Hf3GeO8 (P-1) was studied in ML-DFT-r2SCAN, where its mh equals 3.7 m_e.

Within ML-DFT-r2SCAN, the (100) surface of NiRuTaTe2 (Pnma) is found to have a ΔE_ads(OH) at the r²SCAN level of 0.95 eV.

MnNa2O6 (P2/c) (carriers: electrons) was studied in ML-HSE06 with spin-orbit coupling where it matters, over all directions, where its electron effective mass equals 9.6 m_e.

Within ML-r2SCAN+rVV10, Pt3Sn(111) on InTaO4(−111) (wolframite structure) (remark: this method failed a lab check) is found to have a W_sep of 1.18 J m⁻².

Ba2ZnN2(001) with a Pt(111) overlayer was studied in ML-r2SCAN+rVV10 with HSE06 band edges (remark: this method failed a lab check), where its barrier height ΦBn equals 0.98 eV.

Within ML-DFT-r2SCAN, the BaTl2O2(0001) surface (R-3m) is found to have an ionization potential of 5.04 eV.

Within ML-DFT-r2SCAN, K2CuMn2S4H (Aem2) is found to have a B0 of 27.6 GPa.

Within ML-r2SCAN+rVV10 with HSE06 band edges, a Ca3PN(110)/ZnSnAs2(110) junction, coincidence cell 2 is found to have a valence band lineup (Ca3PN measured from ZnSnAs2) of 0.27 eV.

Within ML-DFT-r2SCAN, PaAlGeO6 (P-31c) is found to have a mh of 1.92 m_e.

Ga2Rb2Si3Ge3O16 (P2/c) (temperature: 300) was studied in ML-DFT-r2SCAN, where its isotopically pure average lattice thermal conductivity at 300 K (r2SCAN, BTE) equals 2.15 W m⁻¹ K⁻¹.

Within ML-r2SCAN+rVV10, Cmcm Hf3AlN(010) on Pm-3m NdHg(100) (remark: this method failed a lab check) is found to have a W_sep of 3.05 J m⁻².

TeS (Pnma) was studied in ML-r2SCAN+rVV10, where its mh equals 0.56 m_e.

Within ML-DFT-r2SCAN, a Si3Nb gate electrode on a-ZrO2 (remark: a learned potential made the glass; this method failed a lab check) is found to have a Φm,eff of 3.92 eV.

amorphous silicon lanthanum magnesium oxynitride (Si0.63La0.22Mg0.15O0.982N0.506) was studied in ML-DFT-HSE06 (remark: a learned potential made the glass), where its estimated energy gap including band tails equals 4.34 eV.

Within ML-DFT-r2SCAN, the (11-2) surface of Zn2NbC (C2/m) is found to have a WF of 4.17 eV.

An O_i center in WSc6O12 (R-3) was studied in ML-r2SCAN with HSE06 band edges (remark: further charges may be stable), where its E(+/0) - E_VBM equals 1.11 eV.

an IrY gate electrode on a-Al2O3, interfacial oxygen 4.5 nm⁻² was studied in ML-DFT-r2SCAN (remark: a learned potential made the glass; this method failed a lab check), where its Φm,eff equals 3.64 eV.

Within ML-r2SCAN, quasi-harmonic to first order, La2CoCu2 (Cmcm) is found to have a mean linear thermal expansion coefficient at 300 K from r2SCAN of 13.8 ×10⁻⁶ K⁻¹.

amorphous Si0.58Al0.28Mg0.14O1.72 was studied in ML-DFT-HSE06 (remark: a learned potential made the glass), where its estimated energy gap including band tails equals 5.64 eV.

Within ML-DFT-r2SCAN, MgLaH5 (Cmcm) is found to have an estimated energy gap of 1.79 eV.

Within ML-DFT-r2SCAN, DyCu4Ga (Cmmm) is found to have a plasma energy ħω_p of 5.83 eV.

Ca7Ni4O11 (Cc) was studied in ML-DFT-r2SCAN, where its enthalpy of formation equals -2.43 eV/atom.

SnPt2Y2 (Cmmm) was studied in ML-DFT-r2SCAN, where its plasma energy ħω_p equals 4.68 eV.

the SnSc4GeC2(0001) surface (P-3m1) was studied in ML-DFT-r2SCAN, where its WF equals 4.58 eV.